Within ML-r2SCAN meta-GGA, amorphous Hf62Sr28Ge10 oxide (remark: a learned potential made the glass) is found to have a DC dielectric constant of 15.4.

Within ML-r2SCAN meta-GGA, (SrO)0.64(ZnO)0.36 glass (remark: a learned potential made the glass) is found to have a DC dielectric constant of 13.3.

(Ga2O3)0.429(ZnO)0.314(WO3)0.257 glass was studied in ML-r2SCAN meta-GGA (remark: a learned potential made the glass), where its DC dielectric constant equals 11.2.

Within ML-r2SCAN meta-GGA, (La2O3)0.46(HfO2)0.292(ZrO2)0.248 glass (remark: a learned potential made the glass) is found to have a DC dielectric constant of 24.6.

Within ML-r2SCAN meta-GGA, (Ta2O5)0.481(HfO2)0.519 glass (remark: a learned potential made the glass) is found to have a DC dielectric constant of 18.3.

(GeO2)0.83(Al2O3)0.17 glass was studied in ML-r2SCAN meta-GGA (remark: a learned potential made the glass), where its DC dielectric constant equals 6.78.

Within ML-r2SCAN meta-GGA, (SiO2)0.64(Nb2O5)0.114(WO3)0.217(Ga2O3)0.029 glass (remark: a learned potential made the glass) is found to have a DC dielectric constant of 6.62.

Ge26Si13S61 glass (at.%) was studied in ML-r2SCAN meta-GGA (remark: a learned potential made the glass), where its DC dielectric constant equals 8.9.